# Learned estimates of DFT results for possibly hypothetical materials (not calculations)

ML-HSE run on CuMg2Nb2O8(001) slab (space group P-1), from the bulk band edges finished: ionization potential = 8.23 eV
ML-r²SCAN run on Pd12O6BrF11 (space group C2) finished: estimated band gap Eg = 0.35 eV
ML-r²SCAN run on Ti5TaSi4 (space group P4/m), (130) surface finished: surface energy σ = 2.34 J m⁻²
ML-r²SCAN run on BeO_x-inserted amorphous SiO2/HfO2 at a cation dose of 10.9×10¹⁴ cm⁻² (remark: a learned potential made the glass; this method failed a lab check; the HfO2 is largely crystalline) finished: Vth shift = 0.054 V
ML-r²SCAN run on VLaP2O9 (space group P21/c) (remark: without LO-TO splitting) finished: maximum zone-center phonon frequency (no LO-TO splitting) = 1191 cm-1
ML-r2SCAN+rVV10 run on TiRb2Se2S (space group P-1) finished: CBM effective mass = 3.9 m₀
ML-r2SCAN+rVV10 run on strontium lutetium selenide Sr2Lu3Se6 (space group Cccm), (011)-oriented surface finished: vacuum work function = 3.46 eV
ML-r²SCAN run on HfSiO4 with a Sr3Ir metal gate, interfacial oxygen 7 nm⁻² (remark: a learned potential made the glass; this method failed a lab check) finished: effective work function of the metal on the dielectric = 3.68 eV